Estimates, from a fitted model

# ML-estimated shear modulus [GPa]
Ti3Si0.3Ge0.7C2 is 133
CoPdF6 is 26.6
Dy2CaIn2O7 is 68
ZrCoPd is 63
ZrNi2Ge2 is 53
Ba3NdGdS6 is 28.2
Ba2Y2MnSi3O13 is 51
Ca0.5FePt0.5 is 42.3
Mn5N3 is 93
Nb8Rh is 55
RbB3Se5 is 10.6
CsCa(NO2)3 is 14.7
Ta5B2Ge is 158
BeGeSb2 is 37.4
OF3 is 4.05
Ba1.07CoCu2Pb0.93S2O2 is 33.5